# A fitted model's guesses for known or invented materials (not first-principles results)

Within ML-r²SCAN, Li3InS3 (space group Pnma) is found to have a phonon free energy at 1000 K of -313 meV/atom.
Within ML-r²SCAN, monoclinic YIrSr₂O₆ (space group No. 14) is found to have a phonon free energy at 1000 K of -269 meV/atom.